Estimates, from a fitted model

Columns: ML-estimated bandgap [eV]; ML-estimated thermal conductivity λ [W/(m K)]; ML-estimated volume per atom [Å^3]; ML-estimated high-frequency permittivity; ML-estimated enthalpy of formation ΔH_f [eV/atom]
K₂Te₃Mo₃O₁₆ 3.20 1.39 15.15 4.34 -1.73
Sr₂GdInTe₅ 1.39 0.70 33.6 7.6 -1.42
Rb3Cs2Cu3S7 1.52 0.65 28.3 4.30 -0.88
GdPSe 0.99 2.11 21.8 12.4 -1.58
InO₆Sb₀.₉₄Fe₀.₀₆Sr₂ 3.51 3.27 13.22 3.82 -2.50
BaSc₁.₆Al₀.₄Te₄ 1.02 0.81 32.1 8.1 -1.49
TaPbSe3 0.25 0.76 24.6 15.0 -0.75
GdIn3S4.8Se1.2 1.23 0.99 22.9 7.8 -1.13
SrGa₂Se₄ 2.93 1.43 26.8 5.7 -1.23
AlLi₂BiSe₄ 1.30 0.92 23.0 8.1 -0.96
LiCe₄ZnSe₂N₅ 1.65 4.09 16.61 8.9 -1.60
Pt₆S₅Cl₂ 1.28 6.5 19.67 8.9 -0.43
Nb₁.₉₄Cd₂P₀.₀₆O₇ 3.63 1.36 12.58 4.97 -2.33
KZnN 1.34 6.7 17.17 4.97 -0.19
Mg₁.₈₉Ti₀.₁₁N₂ 2.73 7.1 11.62 4.78 -0.88
K₀.₃Cs₀.₇I 5.78 0.81 47.5 2.91 -1.78
Zn₃As₄O₆F₆ 4.77 1.68 13.71 2.94 -1.94
Y0.21Yb0.79VSe4 0.58 1.10 23.6 10.0 -1.16
Ni₃Bi₂O₆ 2.19 2.86 12.39 5.6 -1.23
B2PNiO6 4.65 7.6 9.28 2.97 -2.30
PbTa₂V₂O₉.₉Se₁.₁ (Cm, no. 8) 1.92 1.31 14.96 5.2 -2.41
GaSb₀.₃₁As₀.₆₉ 0.89 12.1 24.3 12.3 -0.34
Na₂.₇O₀.₃N (P6₃/mmc, no. 194) 1.16 3.36 16.92 3.95 -0.38
Sb₂SnTe₃.₉₆Se₀.₀₄ 0.35 0.69 31.9 46.4 -0.21